Estimated by a model fitted to DFT

{"formula": "Fm-3m Ca(111) on Cmcm YSi(010)", "xc": "ML-r²SCAN+rVV10", "work of separation [J m⁻²]": 1.19}
{"formula": "Sc(0001)/PtCoO2(11−20) (delafossite type)", "xc": "ML-r²SCAN+rVV10", "remark": "this method has passed no lab check, and failed one on pairs that react", "work of separation [J m⁻²]": 5.06}
{"formula": "Rh2P(111)/Hf5Ge3(0001) junction", "xc": "ML-r²SCAN+rVV10", "work of separation [J m⁻²]": 3.7}
{"formula": "P63/mmc Ti2InN(0001) on Im-3m Na(110)", "xc": "ML-r²SCAN+rVV10", "work of separation [J m⁻²]": 1.65}
{"formula": "Cmcm LaRh(010) on R-3m TlBiTe2(0001)", "xc": "ML-r²SCAN+rVV10", "remark": "this method failed a lab check: work of separation", "work of separation [J m⁻²]": 0.97}
{"formula": "K3Bi(0001)/LaOS(110) junction", "xc": "ML-r²SCAN+rVV10", "work of separation [J m⁻²]": 0.92}
{"formula": "P63/mmc Ti2GaN(0001) on Fm-3m Rh(111)", "xc": "ML-r²SCAN+rVV10", "work of separation [J m⁻²]": 6.23}
{"formula": "cubic ZnS(111)B/PbTi3O7(001) junction", "xc": "ML-r²SCAN+rVV10", "work of separation [J m⁻²]": 1.03}
{"formula": "Ho2O2Se(01-11)/KAuO2(011) junction", "xc": "ML-r²SCAN+rVV10", "work of separation [J m⁻²]": 0.72}
{"formula": "ZnTe(110)/BiS2(10-1) junction", "xc": "ML-r²SCAN+rVV10", "work of separation [J m⁻²]": 0.35}
{"formula": "Ag(001)/LaPO4(001) (monazite type)", "xc": "ML-r²SCAN+rVV10", "remark": "this method failed a lab check: a work of adhesion's change between two substrates", "work of separation [J m⁻²]": 0.64}
{"formula": "Ac(100)/Mo2N(001) junction", "xc": "ML-r²SCAN+rVV10", "work of separation [J m⁻²]": 2.2}
{"formula": "I4/mcm Mo5Si3(110) on Cmcm AgCuS(001)", "xc": "ML-r²SCAN+rVV10", "remark": "this method failed a lab check: work of separation", "work of separation [J m⁻²]": 2.95}
{"formula": "Ir(110)/NbSe2(0001) junction", "xc": "ML-r²SCAN+rVV10", "work of separation [J m⁻²]": 2.1}
{"formula": "Cd(0001)/FeSi2(110) junction", "xc": "ML-r²SCAN+rVV10", "remark": "this method failed a lab check: work of separation", "work of separation [J m⁻²]": 1.49}
{"formula": "I-42m Cu2CdGeTe4(001) on F-43m CdSe(100)", "xc": "ML-r²SCAN+rVV10", "work of separation [J m⁻²]": 1}
{"formula": "RbAu(100)/CsF(100) junction", "xc": "ML-r²SCAN+rVV10", "work of separation [J m⁻²]": 0.31}
{"formula": "Ni3P(101)/FeAl3Si2(110) junction", "xc": "ML-r²SCAN+rVV10", "work of separation [J m⁻²]": 3.56}
{"formula": "LaH2(111)/PtSn(10-10) junction", "xc": "ML-r²SCAN+rVV10", "work of separation [J m⁻²]": 1.5}
{"formula": "Al(111)/MgAl2O4(111) junction", "xc": "ML-r²SCAN+rVV10", "remark": "this method failed a lab check: work of separation", "work of separation [J m⁻²]": 2.34}
{"formula": "PaAs2(001)/ScSb(100) junction", "xc": "ML-r²SCAN+rVV10", "work of separation [J m⁻²]": 1.67}
{"formula": "TaAs(103)/Ca2Sn(001) junction", "xc": "ML-r²SCAN+rVV10", "remark": "this method failed a lab check: work of separation", "work of separation [J m⁻²]": 1.63}
{"formula": "Fd-3m TiW(100) [bcc (100)] on I4/mmm Sr2ZnN2(001)", "xc": "ML-r²SCAN+rVV10", "remark": "this method failed a lab check: work of separation", "work of separation [J m⁻²]": 1.63}
{"formula": "AlP(110)/YScO3(001) junction", "xc": "ML-r²SCAN+rVV10", "work of separation [J m⁻²]": 2.16}